Surrogate-model predictions

{"formula": "4H-SiC", "sg": "P63mc", "case": "interstitial C next to interstitial Mn", "xc": "ML-estimated HSE06", "remark": "shallow levels aren't counted", "transition level ε(+1/0) measured from the VBM [eV]": 2.09}
{"formula": "fcc Ag", "case": "migration of the Ta_Ag–V_Ag pair", "xc": "surrogate r²SCAN", "migration barrier [eV]": 0.75}
{"formula": "m-HfO2", "case": "vacancy–Na defect pair (V_Hf–Na_i)", "xc": "ML-predicted HSE06", "pairing energy for (V_Hf–Na_i)⁰ from V_Hf⁻¹ + Na_i⁺¹ (energy cost of separating the pair) [eV]": 2.39}
{"formula": "alpha-quartz SiO2", "sg": "P3221", "case": "Cd on Si's site next to N on O's site", "xc": "ML-predicted HSE06", "pairing energy for (Cd_Si–N_O)⁺² from Cd_Si⁺¹ + N_O⁺¹ (energy cost of separating the pair) [eV]": 3.82}
{"formula": "alpha-Ge", "case": "substitutional Te atom neighboring a vanadium interstitial defect", "xc": "estimated HSE06", "remark": "shallow levels aren't counted", "transition level ε(+3/+2) measured from the VBM [eV]": 0.09}
{"formula": "monoclinic ZrO2", "sg": "P21/c", "case": "Hf on Zr's site next to Si on O's site", "xc": "ML-HSE06", "remark": "shallow levels aren't counted", "transition level ε(0/-1) measured from the VBM [eV]": 3.27}
{"formula": "monoclinic Ga2O3", "case": "P–W defect pair (PGa–WGa)", "xc": "ML-predicted HSE06", "pairing energy for (P_Ga–W_Ga)⁺³ from P_Ga⁺² + W_Ga⁺¹ (energy cost of separating the pair) [eV]": -0.51}
{"formula": "ordered Hf0.5Zr0.5O2", "sg": "Pc", "case": "K–Cu defect pair (K_Zr–Cu_i), an ordered alloy", "xc": "estimated HSE06", "pairing energy for neutral pair from neutral constituents (energy cost of separating the pair) [eV]": 5.52}
{"formula": "cubic In2O3", "case": "Sc–Sc defect pair (ScIn–ScIn)", "xc": "estimated HSE06", "pairing energy for (Sc_In–Sc_In)⁰ from Sc_In⁰ + Sc_In⁰ (energy cost of separating the pair) [eV]": 0.04}
{"formula": "diamond-cubic Si", "case": "C interstitial migration, q=-2", "xc": "surrogate r²SCAN", "migration barrier [eV]": 0.66}
{"formula": "rock salt TiN", "case": "vacancy-mediated vanadium diffusion on the N sublattice", "xc": "ML-estimated r²SCAN", "migration barrier [eV]": 3.59}
{"formula": "wurtzite AlN", "sg": "P6_3mc", "case": "Be–Sc defect pair (BeAl–ScAl)", "xc": "estimated HSE06", "pairing energy for (Be_Al–Sc_Al)⁻¹ from Be_Al⁻¹ + Sc_Al⁰ (energy cost of separating the pair) [eV]": 0.1}
{"formula": "zinc-blende GaAs", "sg": "F-43m", "case": "Hf on Ga's site next to N on As's site", "xc": "ML-predicted HSE06", "pairing energy for neutral pair from neutral constituents (energy cost of separating the pair) [eV]": 0.42}
{"formula": "B3 AlAs", "case": "C–Si defect pair (CAs–SiAl)", "xc": "estimated HSE06", "pairing energy for (C_As–Si_Al)⁰ from C_As⁻¹ + Si_Al⁺¹ (energy cost of separating the pair) [eV]": 0.51}
{"formula": "α-Al2O3", "case": "vacancy–Cu defect pair (V_O–Cu_i)", "xc": "ML-predicted HSE06", "pairing energy for (V_O–Cu_i)⁺⁴ from V_O⁺² + Cu_i⁺² (energy cost of separating the pair) [eV]": -1.04}
{"formula": "rhombohedral LaAlO3", "sg": "R-3c", "case": "Sc on Al's site next to Si on La's site", "xc": "surrogate HSE06", "pairing energy for neutral pair from neutral constituents (energy cost of separating the pair) [eV]": 0.38}